Machine-learning estimates, not calculations

Within ML-predicted r2SCAN+rVV10, Ag(111)/Cs2GeF6(111) (remark: this method failed a lab check: work of separation) is found to have a work of separation of 0.25 J/m². Within ML-predicted r2SCAN+rVV10, TiRe(100)/CoSn2(110) is found to have a work of separation of 3.85 J/m². Within ML-predicted r2SCAN+rVV10, RbLuSe2(0001)/AgGaSe2(101) is found to have a work of separation of 0.32 J/m². Within ML-predicted r2SCAN+rVV10, ScPO4(110)/YScO3(110) is found to have a work of separation of 1.26 J/m². Cs2PtCl6(110)/hexagonal CdS(11-20) was studied in ML-predicted r2SCAN+rVV10, where its work of separation equals 0.18 J/m². Within ML-predicted r2SCAN+rVV10, YPt2(110)/Na3OCl(110) (remark: this method failed a lab check: work of separation) is found to have a work of separation of 1.16 J/m². Within ML-predicted r2SCAN+rVV10, P4132 Ta3Al2C(100) on P63/m Nb3S4(10-10) is found to have a work of separation of 2.46 J/m². Fd-3m Si(110) on P63/mmc WS2(0001) was studied in ML-predicted r2SCAN+rVV10, where its work of separation equals 0.34 J/m². Within ML-predicted r2SCAN+rVV10, Ru(10-10)/ScPd3(110) is found to have a work of separation of 3.89 J/m². a RuAl(110)/C-terminated antiperovskite-structured Ti3AlC(001) stack was studied in ML-predicted r2SCAN+rVV10 (remark: this method has passed no lab check, and failed one on pairs that react), where its work of separation equals 4.12 J/m². Zr5Si3(10-11)/NbP(101) was studied in ML-predicted r2SCAN+rVV10, where its work of separation equals 3.6 J/m². Ni3S2(10-11)/Ti2AlN(0001) was studied in ML-predicted r2SCAN+rVV10, where its work of separation equals 3.79 J/m². Within ML-predicted r2SCAN+rVV10, NbGa3(112)/Ir2Si(010) is found to have a work of separation of 3.84 J/m². P43212 Y2Ge2O7(001) on Pnnm RuSb2(101) was studied in ML-predicted r2SCAN+rVV10, where its work of separation equals 0.89 J/m². TiN(100)/SrMg2As2(10-11) was studied in ML-predicted r2SCAN+rVV10 (remark: this method failed a lab check: work of separation), where its work of separation equals 0.72 J/m². Within ML-predicted r2SCAN+rVV10, Pm-3m NdB6(111) on Ibam SiSe2(100) (remark: this method failed a lab check: work of separation) is found to have a work of separation of 0.31 J/m².